Neural-network predictions for known or invented materials

ML-r2SCAN run on NiIr2Ge6 in P-3m1, (0001) surface finished: work function = 4.68 eV
ML-r²SCAN+rVV10 run on Fe5Si2 in C2/c, (001) surface finished: work function = 4.48 eV
ML-r2SCAN run on CuAlSn in F-43m, (100) surface finished: work function = 4.39 eV
ML-PBEsol run on MnGaGe in P4/nmm, (101) surface finished: work function = 4.55 eV
ML-LDA run on Y2MnN2 in I4/mmm, (001) surface finished: work function = 2.69 eV
ML-r2SCAN run on LaGa4Ge2Rh4 in P-3m1, (10-13) surface finished: work function = 4.12 eV
ML-r2SCAN run on W3Te4 in R-3, (3-1-21) surface finished: work function = 5.07 eV
ML-r2SCAN run on NiGa4 in I4/m, (100) surface finished: work function = 4.30 eV
ML-r2SCAN run on PtRuC in P-3m1, (0001) surface finished: work function = 5.23 eV
ML-r2SCAN run on PdFe3 in R-3m, (10-17) surface finished: work function = 4.49 eV
ML-r2SCAN run on WOs3In3 in P6_3/m, (10-11) surface finished: work function = 4.44 eV
ML-PBEsol run on Zr2VPtN in P4/mmm, (102) surface finished: work function = 3.49 eV
ML-r²SCAN+rVV10 run on ScIr2Sn2 in Pmmn, (120) surface finished: work function = 4.27 eV
ML-r2SCAN run on Pd7Al3 in C2/m, (010) surface finished: work function = 4.57 eV
ML-r2SCAN run on La2RuSi3 in Fmmm, (010) surface finished: work function = 2.10 eV
ML-r2SCAN run on Ti5Rh in Cmmm, (131) surface finished: work function = 4.27 eV